These calculated values have been blurred a little, so none is exact

At the approximate DFT-HSE06 level, S replacing O neighboring Ti replacing Ga (SO–TiGa) in β-gallium sesquioxide in C2/m (remark: S_O–Ti_Ga(+5) may not be converged; S_O(+4) may not be converged; the host may rearrange around S_O(+4)) shows an E_bind for S(O)^{+4} + Ti(Ga)^{+1} ⇌ (S(O)–Ti(Ga))^{+5} (energy released on pairing) of -1.27 eV. According to approximate DFT-HSE06, Mg on Zn's site next to a vacancy of In in InGaZnO4 in P2/m (an ordered alloy) (remark: the host may rearrange around Mg_Zn–v_In(0); Mg_Zn–v_In can rearrange into a lower defect; the host may rearrange around v_In(0)) has an E_bind for neutral defects (energy released on pairing) of -0.18 eV.